Approximate values from a learned model

When amorphous As$_{0.62}$Sb$_{0.08}$Te$_{0.3}$ is calculated with ML-r2SCAN+rVV10 (remark: a learned potential made the glass), the mass density is 5.31 g/cc. When amorphous Sn$_{0.58}$Si$_{0.27}$W$_{0.15}$O$_{2.15}$ is calculated with ML-r2SCAN+rVV10 (remark: a learned potential made the glass), the mass density is 5.30 g/cc. When amorphous Pb$_{0.47}$Ni$_{0.12}$N$_{0.41}$ is calculated with ML-DFT (r2SCAN) (remark: a learned potential made the glass), the mass density is 8.18 g/cc. We ran ML-r2SCAN+rVV10 on amorphous Al47La30Hf23 oxide (remark: a learned potential made the glass) and found that its mass density is 5.82 g/cc. We ran ML-r2SCAN+rVV10 on amorphous Si$_{0.7}$Al$_{0.3}$O$_{1.85}$ (remark: a learned potential made the glass) and found that its mass density is 2.36 g/cc. We ran ML-r2SCAN+rVV10 on amorphous Zr$_{0.59}$Al$_{0.41}$O$_{1.795}$ (remark: a learned potential made the glass) and found that its mass density is 4.71 g/cc. When amorphous Si56La29Al15 oxide is calculated with ML-r2SCAN+rVV10 (remark: a learned potential made the glass), the mass density is 3.78 g/cc. When amorphous Mn76Si13Al11 oxide is calculated with ML-r2SCAN+rVV10 (remark: a learned potential made the glass), the mass density is 3.90 g/cc. When amorphous SiBGeO$_x$N$_y$ (Si:B:Ge = 45:36:19, O:N = 53:47) is calculated with ML-r2SCAN+rVV10 (remark: a learned potential made the glass), the mass density is 2.78 g/cc. When amorphous Ta$_{0.52}$La$_{0.32}$Bi$_{0.16}$O$_{2.02}$ is calculated with ML-r2SCAN+rVV10 (remark: a learned potential made the glass), the mass density is 7.61 g/cc. We ran ML-r2SCAN+rVV10 on amorphous Ge$_{0.74}$Ga$_{0.26}$O$_{1.87}$ (remark: a learned potential made the glass) and found that its mass density is 4.00 g/cc. We ran ML-r2SCAN+rVV10 on amorphous Ag$_{0.3}$Ti$_{0.28}$Te$_{0.42}$ (remark: a learned potential made the glass) and found that its mass density is 6.78 g/cc. When amorphous Bi48Ca35W17 oxide is calculated with ML-r2SCAN+rVV10 (remark: a learned potential made the glass), the mass density is 6.61 g/cc. When amorphous Nb$_{0.82}$N$_{0.18}$ is calculated with ML-DFT (r2SCAN) (remark: a learned potential made the glass), the mass density is 8.02 g/cc. When amorphous In$_{0.13}$Ge$_{0.16}$As$_{0.39}$Se$_{0.32}$ is calculated with ML-r2SCAN+rVV10 (remark: a learned potential made the glass), the mass density is 5.05 g/cc. We ran ML-r2SCAN+rVV10 on amorphous As38Se31Zn24Ga7 oxide (remark: a learned potential made the glass) and found that its mass density is 4.41 g/cc. When amorphous Ge$_{0.27}$Te$_{0.64}$Se$_{0.09}$ is calculated with ML-r2SCAN+rVV10 (remark: a learned potential made the glass), the mass density is 5.27 g/cc. When amorphous In$_{0.91}$Hf$_{0.09}$O$_{1.545}$ is calculated with ML-r2SCAN+rVV10 (remark: a learned potential made the glass), the mass density is 7.16 g/cc. We ran ML-r2SCAN+rVV10 on amorphous Si$_{0.29}$Te$_{0.71}$ (remark: a learned potential made the glass) and found that its mass density is 4.51 g/cc. When amorphous BSiO$_x$N$_y$ (B:Si = 62:38, O:N = 45:55) is calculated with ML-r2SCAN+rVV10 (remark: a learned potential made the glass), the mass density is 2.28 g/cc. We ran ML-DFT (r2SCAN) on amorphous Fe$_{0.6}$Ni$_{0.08}$Si$_{0.12}$P$_{0.2}$ (remark: a learned potential made the glass) and found that its mass density is 6.80 g/cc. When amorphous Sc$_{0.53}$B$_{0.06}$Se$_{0.41}$ is calculated with ML-r2SCAN+rVV10 (remark: a learned potential made the glass), the mass density is 4.03 g/cc. When amorphous In$_{0.29}$B$_{0.27}$Al$_{0.23}$Ge$_{0.21}$O$_{1.605}$ is calculated with ML-r2SCAN+rVV10 (remark: a learned potential made the glass), the mass density is 4.39 g/cc. When amorphous W77B17Nb6 is calculated with ML-DFT (r2SCAN) (remark: a learned potential made the glass), the mass density is 16.51 g/cc.